Machine-learning estimates, not calculations

At the ML-predicted HSE06 level, one Mn atom in an interstitial position and Hf at an interstitial site on neighbouring sites in polar orthorhombic HfO2 shows a defect-pair binding energy for Hf_i(+2) + Mn_i(0) → Hf_i–Mn_i(+2) of 0.75 eV.